Surrogate-model predictions for possibly hypothetical materials

1. film of MnF₂ (110) on BAsO₄ (100): ML-r2SCAN+rVV10 with HSE06 band edges valence offset (film less substrate) 2.8 eV
2. Fm-3m LiBr(100) on Pm-3m CsPbF3(100): ML-r2SCAN+rVV10 with HSE06 band edges valence offset (film less substrate) -1.2 eV